Machine-learning estimates, not calculations

## Mo(110)–WSi2(001) (molybdenum disilicide structure) interface
estimated r2SCAN+rVV10 results
remark: this method has passed no lab check, and failed one on pairs that react
interfacial work of separation: 4.69 J/m²

## P212121 As2O5(100) on Fm-3m SnF3(100)
estimated r2SCAN+rVV10 results
interfacial work of separation: 0.93 J/m²

## cubic TbZn(110) covered by hexagonal Er(0001)
estimated r2SCAN+rVV10 results
interfacial work of separation: 2.37 J/m²

## P-6m2 WC(11-20) on Fm-3m Ag(100)
estimated r2SCAN+rVV10 results
interfacial work of separation: 2.72 J/m²

## rhombohedral ScBO3(10-14) covered by tetragonal VNi3(001)
estimated r2SCAN+rVV10 results
remark: this method failed a lab check: work of separation
interfacial work of separation: 1.37 J/m²

## cubic Pd(111) covered by tetragonal Ta2B(101)
estimated r2SCAN+rVV10 results
interfacial work of separation: 5.03 J/m²

## tetragonal Mn2Au(110) covered by tetragonal Mo5Si3(110)
estimated r2SCAN+rVV10 results
interfacial work of separation: 3.27 J/m²

## I4/mmm ZrH2(112) on Pnma Sr2Ge(001)
estimated r2SCAN+rVV10 results
remark: this method failed a lab check: work of separation
interfacial work of separation: 1.39 J/m²

## monoclinic HfSe3(001) covered by orthorhombic YSi(010)
estimated r2SCAN+rVV10 results
remark: this method failed a lab check: work of separation
interfacial work of separation: 1.98 J/m²

## orthorhombic Y3Ge5(001) covered by hexagonal Dy(10-10)
estimated r2SCAN+rVV10 results
interfacial work of separation: 2.46 J/m²

## I4/mmm In(101) on R-3c GaF3(0001)
estimated r2SCAN+rVV10 results
remark: this method failed a lab check: work of separation
interfacial work of separation: 1.11 J/m²

## cubic LiBr(100) covered by cubic YbIn(111)
estimated r2SCAN+rVV10 results
remark: this method failed a lab check: work of separation
interfacial work of separation: 0.44 J/m²

## Be(0001)–ScPO4(100) (zircon structure) interface
estimated r2SCAN+rVV10 results
remark: this method failed a lab check: a work of adhesion's change between two substrates
interfacial work of separation: 0.5 J/m²

## orthorhombic Nb5B6(010) covered by hexagonal MgB2(10-10)
estimated r2SCAN+rVV10 results
interfacial work of separation: 5.38 J/m²

## Pm-3m LaZn(110) on Immm RbO(001)
estimated r2SCAN+rVV10 results
remark: this method failed a lab check: work of separation
interfacial work of separation: 0.19 J/m²

## monoclinic TaSb2(001) covered by hexagonal Ti(0001)
estimated r2SCAN+rVV10 results
interfacial work of separation: 3.92 J/m²

## cubic ZnSe(110) covered by hexagonal NiAs(10-11)
estimated r2SCAN+rVV10 results
remark: this method failed a lab check: work of separation
interfacial work of separation: 0.43 J/m²

## R-3m Sb(0001) on P2/c GdTaO4(010)
estimated r2SCAN+rVV10 results
remark: this method failed a lab check: work of separation
interfacial work of separation: 0.27 J/m²

## I4/mcm W5Si3(101) on I4/mmm NbPd3(112)
estimated r2SCAN+rVV10 results
interfacial work of separation: 4.23 J/m²

## Sc(0001) on B-ended YB2(0001) (aluminium diboride structure)
estimated r2SCAN+rVV10 results
remark: this method has passed no lab check, and failed one on pairs that react
interfacial work of separation: 7.22 J/m²

## tetragonal NbGa3(101) covered by cubic Al(100)
estimated r2SCAN+rVV10 results
interfacial work of separation: 2.47 J/m²

## tetragonal AgGaTe2(103) covered by hexagonal Tc(0001)
estimated r2SCAN+rVV10 results
remark: this method failed a lab check: work of separation
interfacial work of separation: 2.17 J/m²

## tetragonal SrWO4(001) covered by orthorhombic Ru5Si3(010)
estimated r2SCAN+rVV10 results
remark: this method failed a lab check: work of separation
interfacial work of separation: 0.92 J/m²

## R-3m PdCoO2(01-12) on Fd-3m LuIr2(110)
estimated r2SCAN+rVV10 results
interfacial work of separation: 2.83 J/m²

## P41212 SiO2(100) on F-43m InAs(110)
estimated r2SCAN+rVV10 results
interfacial work of separation: 1.36 J/m²

## cubic ThO2(110) covered by orthorhombic Sc2Te3(001)
estimated r2SCAN+rVV10 results
interfacial work of separation: 0.95 J/m²

## cubic PbSe(100) covered by cubic FeSi(110)
estimated r2SCAN+rVV10 results
interfacial work of separation: 1.15 J/m²

## Fm-3m GdSb(100) on Pm-3m HfIr3(100)
estimated r2SCAN+rVV10 results
interfacial work of separation: 3.49 J/m²

## orthorhombic Co2Si(101) covered by tetragonal TiH2(101)
estimated r2SCAN+rVV10 results
interfacial work of separation: 3.53 J/m²

## P63/mmc Re(0001) on Pnma Cr3C2(001)
estimated r2SCAN+rVV10 results
interfacial work of separation: 5.2 J/m²

## tetragonal Zr3GeO8(001) covered by cubic YbHg(100)
estimated r2SCAN+rVV10 results
remark: this method failed a lab check: work of separation
interfacial work of separation: 3.39 J/m²

## tetragonal Mo2N(001) covered by orthorhombic NiGe(001)
estimated r2SCAN+rVV10 results
interfacial work of separation: 2.91 J/m²